# Approximate values from a learned model for real and hypothetical materials (not simulated directly)

GdZnAsO in P4/nmm / ML-r2SCAN / energy advantage of parallel spin alignment over the best alternative arrangement -5 meV per magnetic atom